Learned estimates of DFT results for materials that may not exist

With ML-r2SCAN+rVV10, we obtain for a-Ge₂₈Se₃₆Pb₂₀S₁₆ (remark: a learned potential made the glass) a ρ of 5.22 g/cc.
Calculations on Ga₄₆Mg₃₃Nb₂₁ metallic glass with ML-r2SCAN (remark: a learned potential made the glass) yield a ρ of 5.12 g/cc.
Calculations on amorphous 30.7Al₂O₃-37.9SiO₂-31.4ZrO₂ (mol%) with ML-r2SCAN+rVV10 (remark: a learned potential made the glass) yield a ρ of 3.48 g/cc.
Calculations on amorphous 40.7Bi₂O₃-16.1Nb₂O₅-30.5HfO₂-12.7Al₂O₃ (mol%) with ML-r2SCAN+rVV10 (remark: a learned potential made the glass) yield a ρ of 7.37 g/cc.
With ML-r2SCAN+rVV10, we obtain for amorphous 69.9CaO-20.8TiO₂-9.3B₂O₃ (mol%) (remark: a learned potential made the glass) a ρ of 3.05 g/cc.
Calculations on amorphous 60.1WO₃-15.6Ga₂O₃-24.3SnO₂ (mol%) with ML-r2SCAN+rVV10 (remark: a learned potential made the glass) yield a ρ of 5.60 g/cc.
With ML-r2SCAN+rVV10, we obtain for a-S₄₂Ag₃₉Si₁₉ (remark: a learned potential made the glass) a ρ of 5.21 g/cc.
Calculations on amorphous Zr70Ti15La9Pb6 oxide with ML-r2SCAN+rVV10 (remark: a learned potential made the glass) yield a ρ of 5.58 g/cc.